Surrogate-model predictions

Crystal  Method  Separation work [J/m2]
cubic Mo3Si(110) grown on CsCl-type YbPd(110)  surrogate r2SCAN+rVV10  2.98